# ML estimates for materials that may not exist (not calculations)

ML-r²SCAN+rVV10 run on Fd-3m Si(100) on Fd-3m La2Zr2O7(110), fit 2 finished: interface dipole = 2.1 eV
ML-r²SCAN+rVV10 run on amorphous Sb62Ga18Mg11B9 oxynitride with 7% N (remark: a learned potential made the glass) finished: bond length averaged over all bonds = 1.99 Å
ML-r²SCAN+rVV10 and r²SCAN run on Rb3CdCl5 (rubidium cadmium chloride) (I4/mcm) finished: IR intensity of the most intense mode = 196 km/mol
ML-r²SCAN+U shifted to the HSE06 gap run on Ti3IrO8 (titanium iridium oxide) (P1) finished: refractive index at 589 nm = 2.6
ML-r²SCAN run on Pd4Ge3As9 (R3) finished: first (lowest) plasmon energy = 18 eV
ML-HSE06 run on Sr7Na28SiSb16 (P-1) finished: predicted minimum direct band gap = 1.1 eV
ML-HSE06 run on Cs3BaLu2F11 (cesium barium lutetium fluoride) (I4/m) finished: predicted SOC-corrected minimum direct gap = 8.3 eV
ML-r²SCAN run on intermetallic Sr9Mg8Pd6Au4 (R-3m) finished: unscreened free-carrier plasma energy ħω_p = 3.1 eV
ML-r²SCAN run on Sr5Ta4O15 (P-3m1), at 300 K finished: volumetric specific heat at constant volume = 2.5 MJ/(m³ K)
ML-r²SCAN+rVV10 run on Lu4SiPI2 (P2/m) finished: resistivity scaling figure of merit ρλ for the best axis = 21 ×10⁻¹⁶ Ω m²
ML-r²SCAN+U run on Cu3PdO4 (Cmmm) finished: predicted minimum direct band gap = 1.1 eV
ML-r²SCAN+U run on BiCrF6 (bismuth chromium fluoride) (R-3) finished: bulk modulus under hydrostatic loading = 13 GPa
ML-r²SCAN run on ordered Cu2Sn0.5Si0.5C (P-6m2) finished: first (lowest) plasmon energy = 15 eV
ML-r²SCAN+rVV10 run on rock-salt NdTe finished: imaginary part of the dielectric constant due to interband transitions at 3 eV = 2.2
ML-r²SCAN run on K4CaAs2 (R-3m) finished: non-SOC r2SCAN band gap = 1.0 eV
ML-r²SCAN run on Y6TeSe2S3 (C2/m) finished: σ_abs/V for a small spherical nanoparticle in water at λ = 700–1350 nm = 6.6 μm²/μm³